Estimated by a model fitted to DFT

{"formula": "rhombohedral BaTiO3 (11-20) covered by MoB (001)", "xc": "ML-estimated r2SCAN+rVV10", "remark": "this method failed a lab check: work of separation", "work of separation [J/m²]": 1.33}
{"formula": "WS2 (0001) covered by Co2FeAl (100)", "xc": "ML-estimated r2SCAN+rVV10", "remark": "this method failed a lab check: work of separation", "work of separation [J/m²]": 1.75}
{"formula": "R-3m MgCN2(01-12) on I4/mmm Ca4Bi2O(001)", "xc": "ML-estimated r2SCAN+rVV10", "work of separation [J/m²]": 0.5}
{"formula": "KMgH3 (110) covered by Si3Ge (112) [diamond structure (110)]", "xc": "ML-estimated r2SCAN+rVV10", "work of separation [J/m²]": 1.63}
{"formula": "Ti2AlC (0001) covered by Fe2B (001)", "xc": "ML-estimated r2SCAN+rVV10", "work of separation [J/m²]": 4.99}
{"formula": "BaCl2 (001) covered by Gd3BiO3 (001)", "xc": "ML-estimated r2SCAN+rVV10", "work of separation [J/m²]": 0.74}
{"formula": "SrSnO3 (001) covered by Hf (10-11)", "xc": "ML-estimated r2SCAN+rVV10", "remark": "this method failed a lab check: work of separation", "work of separation [J/m²]": 4.49}
{"formula": "YMg (110) covered by Pd7Se2 (100)", "xc": "ML-estimated r2SCAN+rVV10", "work of separation [J/m²]": 3.55}